Neural-network predictions for known or invented materials:

ML-r²SCAN+rVV10 run on C₃₈H₁₈O₁₂S₂ [P-1] finished: electron effective mass = 4.6 m₀
ML-r²SCAN+rVV10 run on C₆H₈P₂O₄S [Pmmn] finished: electron effective mass = 3.3 m₀
ML-r²SCAN+rVV10 run on TlHP₂O₇ [P2₁/c] finished: electron effective mass = 0.67 m₀
ML-DFT (r2SCAN) run on KMgInS3 [Cmcm] finished: electron effective mass = 0.32 m₀
ML-DFT (r2SCAN) run on CoAgIrF₆ [P312] finished: electron effective mass = 0.68 m₀
ML-r²SCAN+rVV10 run on C₁₅H₁₅BrCuN₃ [Cmc2₁] finished: electron effective mass = 5.4 m₀
ML-r²SCAN+rVV10 run on Ca9Mg2SiF26 [R-3] finished: electron effective mass = 0.62 m₀
ML-r²SCAN+rVV10 run on Na₂CrSbTe₄ [P2/m] finished: electron effective mass = 0.77 m₀
ML-r²SCAN+rVV10 run on Lu₂HfSnS₆ [C2/m] finished: electron effective mass = 0.71 m₀
ML-r²SCAN+rVV10 run on SrLaCuTe₃ [Ccce] finished: electron effective mass = 0.59 m₀
ML-DFT (r2SCAN) run on C₁₃H₁₇N₅OS₂Zn [P-1] finished: electron effective mass = 6.0 m₀
ML-r²SCAN+U+rVV10 run on MgV₄O₁₀ [Pmm2] finished: electron effective mass = 4.7 m₀
ML-r²SCAN+U run on Tl2MnUBr8 [P2/m] finished: electron effective mass = 10.0 m₀
ML-r²SCAN+rVV10 run on C12H9Br3N2Zn [P-1] finished: electron effective mass = 6.7 m₀
ML-r²SCAN+rVV10 run on B₂₄H₂₀Zn₄ [I-42m] finished: electron effective mass = 1.17 m₀
ML-DFT (r2SCAN) run on BaZn₃S₄ [I-42m] finished: electron effective mass = 0.266 m₀
ML-r²SCAN+U run on Sr₄CoRuO₈ [Cmmm] finished: electron effective mass = 6.7 m₀
ML-r²SCAN+rVV10 run on C₂₆H₂₄Br₂NiO₂S₄ [P-1] finished: electron effective mass = 9.8 m₀
ML-r²SCAN+rVV10 run on C₁₆H₂₀O [P2₁] finished: electron effective mass = 6.3 m₀
ML-r²SCAN+rVV10 run on C₈H₁₄Cl₄CuN₄Te₂ [P-1] finished: electron effective mass = 17.6 m₀
ML-r²SCAN+rVV10 run on C₁₈H₁₈S₄ [P2₁/c] finished: electron effective mass = 3.8 m₀
ML-r²SCAN+U run on ScTaMnO₆ [P4₂nm] finished: electron effective mass = 1.34 m₀
ML-DFT (r2SCAN) run on NpAl₇AuF₂₇ [I4/m] finished: electron effective mass = 30 m₀
ML-r²SCAN+rVV10 run on SbNOF6 [Pa-3] finished: electron effective mass = 19.9 m₀
ML-r²SCAN+rVV10 run on Ca₁₀Ge₃Pb₃SeCl₃₀ [P1] finished: electron effective mass = 2.05 m₀
ML-DFT (r2SCAN) run on LiGdH₂O [Pnma] finished: electron effective mass = 1.61 m₀
ML-r²SCAN+U run on Mg₃₀NiAlO₃₂ [P4/mmm] finished: electron effective mass = 0.87 m₀
ML-r²SCAN+U run on Cs₂Zr₃Ti₄CdO₁₃ [C2] finished: electron effective mass = 3.4 m₀
ML-r²SCAN+rVV10 run on KRbGdThNO3 [Pm] finished: electron effective mass = 0.62 m₀
ML-DFT (r2SCAN) run on B7C2N7 [I-4m2] finished: electron effective mass = 0.48 m₀
ML-HSE06 with spin-orbit coupling where it matters, over all directions run on Mg4MoO7 [F-43m] finished: electron effective mass = 2.61 m₀
ML-DFT (r2SCAN) run on FrInBr₄ [Pnna] finished: electron effective mass = 0.48 m₀